Compound; Space group; Case; Theory; Result
CrHfW14; P4/mmm, #123; -; ML-DFT (r2SCAN); width of hyperbolic range 0.000 eV
SrBi6Se3S7; Pmn21; -; ML-hybrid DFT (HSE06); reflectance below the gap 0.299
S6Th2Ti; C2/m, #12; -; ML-r2SCAN+rVV10; elastic constant (C12) 27 GPa
C12In7Nb12Ta12; P-6m2, #187; -; ML-DFT (r2SCAN); cohesive energy 7.10 eV/atom
Ga3Ho5La10Mo18; P-3m1, #164; -; ML-DFT (r2SCAN); permittivity at 633 nm (ε1) -1.0
CuPN2; I-42d; Cr on Cu's site; ML-r2SCAN+rVV10, against HSE06's band edges; defect's deepest level, from the nearer band edge 1.26 eV
Ni3O9PdPt2; P-3, #147; -; ML-r2SCAN+U; hole density of states mass 9.6 m_e
Ag4As8Sb7; P21/m, #11; -; ML-r2SCAN+rVV10; states at Fermi level 0.201 per eV per atom
CaCo2In; P63/mmc, #194; -; ML-DFT (r2SCAN); unscreened plasma energy of free electrons 4.33 eV
Hf4N2PSb2; C2/m, #12; -; ML-r2SCAN+rVV10; reflectance (550 nm) 45.5 %
Au7Fe5Mg28Ni4Sr7; I-43m, #217; -; ML-DFT (r2SCAN); plasmonic quality −ε1/ε2 at 633 nm 0.63
In3Ir2PdZr3; P-62m, #189; -; ML-DFT (r2SCAN); Poisson ratio 0.308